Values estimated by a neural network for real and hypothetical materials (not first-principles results):

With ML-DFT-HSE06, we obtain for Tm₃Al₃C₂O₅ in P6₃/mmc, hexagonal an ε_inf of 5.19.
With ML-r2SCAN+rVV10, we obtain for an isolated Sc solute atom in phosphorus (P) in Cmce, orthorhombic a ΔH_sol (elemental solute reference) of -1.42 eV.
Calculations on a-SiBPOx (Si:B:P = 65:27:8) with ML-r2SCAN with HSE06's shift (remark: a learned potential made the glass; this method failed a lab check) yield an estimated Tauc optical gap of 8.12 eV.
Calculations on Zr₂Si(211) (I4/mcm) on ZnAl₂O₄(100) (Fd-3m) with ML-r2SCAN+rVV10 (remark: this method failed a lab check) yield an ideal work of separation of 3.15 J m-2.
With ML-DFT-r2SCAN, we obtain for K₅Tl₅Cu₆Au₆O₃₆ in C2, monoclinic a hole mass of 10.5 m_0.
Calculations on a Fe-on-Mg substitution in Li₄Ca₂MgSi₂N₆ in C2/m, monoclinic with ML-DD-RSH-CAM (remark: further charges may be stable) yield an ε(+/0) − E_v of 1.99 eV.
Calculations on a (10-10)-oriented surface of YAl₂Ge₂ in P-3m1, trigonal with ML-DFT-r2SCAN yield a work function of 3.21 eV.
Calculations on a N antisite on the Ga site in Zn₂GaTaN₄ in Pmn2₁, orthorhombic with ML-r2SCAN with HSE06 band edges (remark: further charges may be stable) yield an ε(0/-) − E_v of 2.22 eV.
With ML-r2SCAN with HSE06 band edges, we obtain for YB12 on ZnO(0001) (remark: this method failed a lab check) an n-type Schottky barrier of -0.73 eV.
Calculations on Ba5As6O20 in P21 with ML-DFT-HSE06 yield an estimated bandgap energy of 5.14 eV.
Calculations on amorphous Lu0.6Ti0.4O1.7 on GaN with ML-r2SCAN with hybrid band edges (remark: a learned potential made the glass; this method failed a lab check) yield a conduction band discontinuity (insulator minus the semiconductor) of 1.17 eV.
With ML-DFT-r2SCAN, we obtain for the (001) surface of Co2NiGe2 in Pmma an E_surf of 1.74 J m-2.
Calculations on a-BSiAlTiOx (B:Si:Al:Ti = 40:29:22:9) with ML-r2SCAN+rVV10 (remark: a learned potential made the glass) yield a mass density ρ_m of 2.32 g/cm³.
With ML-DFT-r2SCAN, we obtain for Zn₃V/a-ZrO₂ (remark: a learned potential made the glass) an unrelaxed W_sep of 1.12 J m-2.
With ML-r2SCAN+rVV10, we obtain for La₅GaTe₄ in P222₁, orthorhombic an estimated bandgap energy of 0.00 eV.
With ML-r2SCAN+rVV10, we obtain for 2L-ScI₃ (remark: this method failed a lab check) a W_sep of 0.188 J m-2.
Calculations on the interface between Ti₃Sb and GaN(0001) with ML-r2SCAN with HSE06 band edges (remark: this method failed a lab check) yield an n-type Schottky barrier of 0.39 eV.
With ML-DFT-PBEsol, we obtain for CrPd₃ in I4/mmm, tetragonal an electrical resistivity at 300 K of 37.4 μΩ cm.
With ML-r2SCAN+rVV10, we obtain for LaY₃GeTe₂S in Pmn2₁, orthorhombic an estimated bandgap energy of 0.00 eV.
Calculations on Sr₂Sc₅GaO₆ in P4₂/mnm, tetragonal with ML-DFT-r2SCAN yield a ħω_p of 1.92 eV.
Calculations on the (010) surface of TlCoO2(OH)2 in Cm (from the bulk band edges) with ML-r2SCAN+rVV10 yield a VBM depth below vacuum of 6.10 eV.
Calculations on the Ir(100)–ML arsenene interface with ML-r2SCAN+rVV10 yield an unrelaxed work of adhesion of 2.55 J m-2.
Calculations on LuSbO₄ in Pnc2, orthorhombic with ML-r2SCAN, quasi-harmonic to first order yield a r²SCAN orientation-averaged coefficient of linear thermal expansion at 300 K of 4.6 ×10⁻⁶ K⁻¹.
Calculations on CrCoIrPt in R3m, rhombohedral with ML-DFT-r2SCAN yield an E_f of -0.11 eV per atom.
Calculations on MnZr/a-SiO₂ with ML-DFT-r2SCAN (remark: a learned potential made the glass; this method failed a lab check) yield a Φ_m,eff of 3.60 eV.
With ML-r2SCAN+rVV10, we obtain for amorphous In60Te25Se15 (remark: a learned potential made the glass) a mass density ρ_m of 6.06 g/cm³.
Calculations on Sb₂TeSe₂(0001) (R3m) grown on Ga₂O₃(01-12) (R-3c) with ML-r2SCAN+rVV10 with HSE06 band edges yield a VBM of the film relative to the substrate of 2.65 eV.
With ML-DFT-r2SCAN, we obtain for Na2BiAsAu3 in C2/m an estimated bandgap energy of 0.00 eV.
With ML-DFT-r2SCAN, we obtain for Pu2ZnBi4 in P-4m2 a ħω_p of 3.01 eV.
With ML-r2SCAN+rVV10, we obtain for YH₂(110) (Fm-3m) on RbGeI₃(100) (Pm-3m) (remark: this method failed a lab check) an ideal work of separation of 1.24 J m-2.
Calculations on MgMoB4 in P3m1 with ML-DFT-r2SCAN yield an electrical resistivity at 300 K of 19.1 μΩ cm.
Calculations on an isolated Se solute atom in bcc chromium with ML-DFT-r2SCAN yield a ΔH_sol (elemental solute reference) of 1.61 eV.